Learned estimates of DFT results for materials that may not exist

Calculations on silicon magnesium yttrium oxynitride glass (Si0.78Mg0.16Y0.06O1.102N0.472) with ML-HSE (remark: a learned potential made the glass) yield a predicted Eg including tail states of 4.56 eV.
With ML-HSE, we obtain for amorphous Ge12Si19Se39S30 (remark: a learned potential made the glass) a predicted electronic band gap ignoring tail states of 2.82 eV.
With ML-r²SCAN, we obtain for amorphous Sr48Al28Y24 oxide (remark: a learned potential made the glass) a predicted Eg including tail states of 3.61 eV.
With ML-r2SCAN+D3, we obtain for S0.42Se0.27Sb0.17Si0.14 glass (remark: a learned potential made the glass) a predicted electronic band gap ignoring tail states of 1.97 eV.
With ML-r²SCAN, we obtain for amorphous Si86Ta14 oxynitride with 36% N (remark: a learned potential made the glass) a predicted Eg including tail states of 2.38 eV.
With ML-r²SCAN, we obtain for Al0.41Si0.4Ca0.19O1.6 glass (remark: a learned potential made the glass) a predicted Eg including tail states of 4.39 eV.
Calculations on amorphous Si45Sr29La19Mg7 oxide with ML-r²SCAN (remark: a learned potential made the glass) yield a predicted Eg including tail states of 4.36 eV.
Calculations on Al0.3La0.3Si0.27Y0.13O1.64 glass with ML-HSE (remark: a learned potential made the glass) yield a predicted Eg including tail states of 5.56 eV.
Calculations on Al0.59Sr0.3Si0.11O1.41 glass with ML-HSE (remark: a learned potential made the glass) yield a predicted Eg including tail states of 5.05 eV.
With ML-HSE, we obtain for amorphous Ga15As4Te81 (remark: a learned potential made the glass) a predicted electronic band gap ignoring tail states of 1.22 eV.
With ML-HSE, we obtain for Ga0.85Se0.15 glass (remark: a learned potential made the glass) a predicted electronic band gap ignoring tail states of 1.95 eV.
Calculations on amorphous As73Ta27 oxide with ML-HSE (remark: a learned potential made the glass) yield a predicted Eg including tail states of 4.48 eV.
With ML-HSE, we obtain for S0.55Te0.34Ga0.11 glass (remark: a learned potential made the glass) a predicted electronic band gap ignoring tail states of 1.54 eV.
With ML-HSE, we obtain for S0.69Ge0.19Si0.12 glass (remark: a learned potential made the glass) a predicted electronic band gap ignoring tail states of 3.24 eV.
Calculations on S0.67Te0.15Ga0.11Si0.07 glass with ML-r2SCAN+D3 (remark: a learned potential made the glass) yield a predicted electronic band gap ignoring tail states of 1.34 eV.
With ML-HSE, we obtain for indium yttrium aluminum oxynitride glass (In0.83Y0.11Al0.06O1.265N0.156) (remark: a learned potential made the glass) a predicted Eg including tail states of 2.95 eV.
With ML-r2SCAN+D3, we obtain for S0.48Ge0.37Si0.15 glass (remark: a learned potential made the glass) a predicted electronic band gap ignoring tail states of 1.72 eV.
With ML-HSE, we obtain for Te0.71Sb0.18S0.11 glass (remark: a learned potential made the glass) a predicted electronic band gap ignoring tail states of 1.16 eV.
With ML-r²SCAN, we obtain for strontium silicon yttrium oxynitride glass (Sr0.48Si0.29Y0.23O1.302N0.069) (remark: a learned potential made the glass) a predicted Eg including tail states of 3.43 eV.
Calculations on amorphous Ge39Sb27Te34 with ML-HSE (remark: a learned potential made the glass) yield a predicted electronic band gap ignoring tail states of 1.20 eV.
Calculations on Si0.57Y0.35Ti0.08O1.82 glass with ML-r²SCAN (remark: a learned potential made the glass) yield a predicted Eg including tail states of 3.50 eV.
Calculations on Se0.52As0.39Ga0.09 glass with ML-r2SCAN+D3 (remark: a learned potential made the glass) yield a predicted electronic band gap ignoring tail states of 1.59 eV.
With ML-r2SCAN+D3, we obtain for Se0.57Ge0.26As0.17 glass (remark: a learned potential made the glass) a predicted electronic band gap ignoring tail states of 1.61 eV.
With ML-r²SCAN, we obtain for amorphous Y-La-Sc-Si-O (cation ratio Y:La:Sc:Si = 41:30:24:5) (remark: a learned potential made the glass) a predicted Eg including tail states of 4.01 eV.